# Neural-network predictions for real and hypothetical materials (not first-principles results)

Calculations on NaRb2TlF6 (R3) with ML-r²SCAN yield a CBM effective mass of 0.87 m_e.

Calculations on bilayer N (group 64) with ML-r²SCAN+rVV10 (remark: this method failed a lab check) yield a W_sep of 0.270 J m⁻².

With ML-r²SCAN with hybrid band edges, we obtain for a film of a-Be2Nd2O5 on GaN (remark: a learned potential made the glass; this method failed a lab check; 4f levels left out) an electron barrier height of 1.80 eV.

Calculations on K(110) on SnO2-ended BaSnO3(001) (cubic perovskite structure) with ML-r²SCAN+rVV10 (remark: this method failed a lab check) yield an ideal work of separation of 1.39 J m⁻².

With ML-r²SCAN, we obtain for Sr(OH)I (Pnma) a static dielectric constant of 8.0.

Calculations on non-crystalline AsSbS (atomic ratio As:Sb:S = 17:10:73) with ML-r²SCAN+D3 (remark: a learned potential made the glass) yield an estimated band gap Eg excluding band-tail states of 1.84 eV.

Calculations on non-crystalline La33Mg8.8O58.2 with ML-r²SCAN (remark: a learned potential made the glass) yield a static k value of 24.8.

Calculations on Al10Hg3Te3 (P-62m) with ML-r²SCAN yield an ωp of 4.19 eV.

Calculations on amorphous Sb27Sn6Se67 with ML-r²SCAN+rVV10 (remark: a learned potential made the glass) yield a modulus of elasticity in tension of 19.8 GPa.

With ML-r²SCAN, we obtain for the CN (1 1 0) surface (F-43m) a surface energy σ of 1.65 J m⁻².

Calculations on the Yb2Ca3 (0 0 1) surface (I4/mmm) with ML-r²SCAN+rVV10 yield a work function Φ of 2.79 eV.

Calculations on the Pt16B3 (3 1 0) surface (C2/c) with ML-r²SCAN yield a work function Φ of 5.55 eV.

Calculations on the interchange of one Sc atom and one Y atom in YScAl2O6 (I41/a) (charge: 0) with ML-r²SCAN yield a formation energy of a close antisite pair of 0.62 eV.

With ML-r²SCAN, we obtain for CuIrS2 (R-3m) an ion-clamped dielectric constant (r²SCAN) of 10.5.

With ML-r²SCAN, we obtain for Zn2Fe3Ni3 (Pmmm) an ωp of 5.17 eV.

With ML-r²SCAN+U, we obtain for KAgS (I4/mmm) an estimated E_gap of 2.26 eV.